# Machine-learning estimates for known or invented materials (not first-principles results)

Task: estimate the ML-r²SCAN+rVV10 with HSE06 band edges result for LaAlO3(110) (Pm-3m) deposited on AlGa3N4(010) (Cm) [wurtzite (11-20)], coincidence cell 2.
Answer: valence band offset ΔE_v (positive if lower in AlGa3N4) -1.7 eV

Task: estimate the ML-r²SCAN result for Y5NiAu4 in P4/mmm.
Answer: estimated E_gap 0.0 eV

Q: What does ML-r²SCAN+rVV10 give for a-La0.9Ca0.1O1.45 (remark: a learned potential made the glass)?
A: The formation energy E_f is -3.6 eV per atom.

Q: What does ML-r²SCAN give for the (0001) surface plane of trigonal KO6SbTi2 in P-3?
A: The valence band maximum below the vacuum level is 4.6 eV.